Machine-learning estimates, not calculations

## Li2S(110) [Fm-3m] on top of La2TiO5(001) [Pnma]
estimated r2SCAN+rVV10 results
ideal work of separation: 1.3 J/m²

## Ag(001) bonded to Mo2C(101)
estimated r2SCAN+rVV10 results
remark: this method has passed no lab check, and failed one on pairs that react
ideal work of separation: 2.5 J/m²

## Fm-3m ZrC(100) on I-42d AgGaS2(101)
estimated r2SCAN+rVV10 results
remark: this method failed a lab check: work of separation
ideal work of separation: 1.1 J/m²

## Imm2 Cu2GeTe3(101) on P-62m CaAgP(0001)
estimated r2SCAN+rVV10 results
remark: this method failed a lab check: work of separation
ideal work of separation: 0.9 J/m²

## BaMg2Sb2(10-11) [P-3m1] on top of SrMg2Bi2(10-11) [P-3m1]
estimated r2SCAN+rVV10 results
ideal work of separation: 1 J/m²

## NbIr3(100) [Pm-3m] on top of BeO(0001)B [P6_3mc]
estimated r2SCAN+rVV10 results
remark: this method failed a lab check: work of separation
ideal work of separation: 1.5 J/m²

## NdGa2(0001) [P6/mmm] on top of Y5Si3(0001) [P6_3/mcm]
estimated r2SCAN+rVV10 results
ideal work of separation: 2.4 J/m²

## Na(110) bonded to La2SiO5(−101)
estimated r2SCAN+rVV10 results
remark: this method failed a lab check: a work of adhesion's change between two substrates
ideal work of separation: 0.5 J/m²

## RbLaS2(10-14) [R-3m] on top of Mg2Si(110) [Fm-3m]
estimated r2SCAN+rVV10 results
ideal work of separation: 0.8 J/m²

## InTe(100) [Fm-3m] on top of Th(100) [Fm-3m]
estimated r2SCAN+rVV10 results
ideal work of separation: 2.1 J/m²

## NiS(11-20) [R3m] on top of InGaP2(100) [P-4m2] [zincblende (110)]
estimated r2SCAN+rVV10 results
remark: this method failed a lab check: work of separation
ideal work of separation: 0.9 J/m²

## Cmcm ZrTe5(010) on C2/m Y2Si2O7(110)
estimated r2SCAN+rVV10 results
remark: this method failed a lab check: work of separation
ideal work of separation: 0.3 J/m²

## Dy(0001) [P6_3/mmc] on top of Ru5Si3(110) [Pbam]
estimated r2SCAN+rVV10 results
ideal work of separation: 4.2 J/m²

## Pm-3m Ni3Si(110) on C2/c Nb2O5(100)
estimated r2SCAN+rVV10 results
remark: this method failed a lab check: work of separation
ideal work of separation: 1.9 J/m²

## V(110) [Im-3m] on top of TaGe2(10-11) [P6_222]
estimated r2SCAN+rVV10 results
ideal work of separation: 3.9 J/m²

## P63/mmc TaS2(0001) on I4/mcm Co2B(101)
estimated r2SCAN+rVV10 results
ideal work of separation: 1.6 J/m²

## Im-3m Li(110) on Fm-3m LaSb(100)
estimated r2SCAN+rVV10 results
ideal work of separation: 1 J/m²

## Rh2P(111) [Fm-3m] on top of NdHg(110) [Pm-3m]
estimated r2SCAN+rVV10 results
ideal work of separation: 2.6 J/m²

## V3Sb(111) [Pm-3n] on top of CrGeTe3(0001) [R-3]
estimated r2SCAN+rVV10 results
remark: this method failed a lab check: work of separation
ideal work of separation: 2.2 J/m²

## Ti5Si3(10-11) [P6_3/mcm] on top of MnPt(110) [P4/mmm]
estimated r2SCAN+rVV10 results
ideal work of separation: 3.8 J/m²

## Ti3AlC(110) [Pm-3m] on top of Sn(110) [I4_1/amd]
estimated r2SCAN+rVV10 results
ideal work of separation: 3.7 J/m²

## NdMg2(111) [Fd-3m] on top of ZrW2(110) [Fd-3m]
estimated r2SCAN+rVV10 results
ideal work of separation: 3.2 J/m²

## InGaO3(10-12) [P6_3/mmc] on top of MnF2(110) [P4_2/mnm]
estimated r2SCAN+rVV10 results
ideal work of separation: 1.3 J/m²

## Ti3AlC2(0001) [P6_3/mmc] on top of Lu(0001) [P6_3/mmc]
estimated r2SCAN+rVV10 results
ideal work of separation: 3.2 J/m²